Rough figures, taken from calculations and perturbed at random

Compound; Symmetry; Case; Theory; [1 0 0] migration barrier [eV]
hafnia; Pca2₁; P diffusing interstitially, polar orthorhombic, 1- charge state; approximate HSE; 0.42